Rb<sub>2</sub>C<sub>3</sub>INF<sub>2</sub> (ML-estimated average volume per atom: 24 Å³)